Estimates, from a fitted model

For each compound: ML-estimated enthalpy of formation from the elements [eV/atom]; ML-estimated volume per atom [Å³]
La2MnN3: -1.39 14.99
ZnS6O13: -1.24 14.83
SrSc2F8: -4.22 12.31
RbBr2ClO2: -0.67 25.3
GdNaCl4: -2.46 25.2
LiTlTe2: -0.52 30.5
La3LuS6: -2.42 24.2
Cs3Bi1.76Sb0.24Br9: -1.35 38.4
EuCr2HIBr6: -1.23 28.1
Ge17As4: 0.02 22.2
Sm0.95Sb0.05CoO2.982: -2.57 10.66
Ni(PF4)2: -2.48 14.59
CsLaF4: -3.98 18.89
RbMgN (F-43m): -0.39 18.59
TlLi2Se2: -0.92 22.5
TiGa4S8: -1.03 21.5
BaCe9AgP13: -1.43 24.2
Ta0.92As0.95Sb0.05: -0.58 17.51
BaZn(TiO3)2: -3.05 12.05
Cu3GeSe4 (I-42m): -0.28 21.2
NaGa2: -0.16 20.8
NdMn: -0.04 24.0
Cs2YB4C6: -0.20 14.45
SRhF: -1.14 14.85
Eu2AsCl: -2.00 29.5
RhFe3: -0.08 12.90
FeMo3: 0.03 14.59
Cs3HSe: -0.88 38.7
V2NiReO8: -2.03 10.59
Sr3AlF9: -4.15 14.40
DyH3: -0.63 9.58
Na8SiS6: -1.29 22.0